tetragonal sodium thallium fluoride (Na4TlF5) (I4, #79) was studied in ML-DFT-r2SCAN, where its crystallographic density Dx equals 4.5 g/cc.
monoclinic cesium yttrium plutonium sulfide (Cs2YPuS4) (P2/m, #10) was studied in ML-r2SCAN+rVV10, where its crystallographic density Dx equals 5.2 g/cc.